# Machine-learning estimates for materials that may not exist

Q: What does ML-r2SCAN give for amorphous 65.9SnO$_{2}$·9.2In$_{2}$O$_{3}$·18.5ZrO$_{2}$·6.4Al$_{2}$O$_{3}$ (remark: a learned potential made the glass)?
A: The static dielectric constant is 15.

Q: What does ML-r2SCAN give for an amorphous SiO$_{2}$–HfO$_{2}$ dielectric stack incorporating a layer of Li–Bi–O with cation fractions of 50% Li and 50% Bi (remark: a learned potential made the glass; this method failed a lab check; the HfO2 is largely crystalline)?
A: The V$_{th}$ shift is -0.94 V.

Q: What does ML-r2SCAN+rVV10 give for MgAu2Br4 (space group I-42m)?
A: The CBM effective mass is 0.26 m_0.

Task: estimate the ML-r2SCAN result for Li$_{2}$GeSiS$_{4}$ (space group Pmn2$_{1}$) (temp. 300 K).
Answer: κ$_{L}$ (isotopically pure) 4 W m⁻¹ K⁻¹

Q: What does ML-r2SCAN and HSE06 give for Ni$_{3}$Gd$_{4}$O$_{9}$ (space group R3)?
A: The static k value is 20.

Task: estimate the ML-r2SCAN result for Li2HfSiO5 (space group Fmmm).
Answer: E$_{form}$ -3.1 eV per atom

Task: estimate the ML-r2SCAN+rVV10 result for CoAl(110) on V-ended V2AlC(0001) (211 MAX structure) (remark: this method failed a lab check).
Answer: separation work 5.0 J m⁻²

Q: What does ML-r2SCAN+rVV10 give for amorphous 54.6Bi$_{2}$O$_{3}$·30.6Al$_{2}$O$_{3}$·14.8BaO (remark: a learned potential made the glass)?
A: The energy of formation from the elements is -2.1 eV per atom.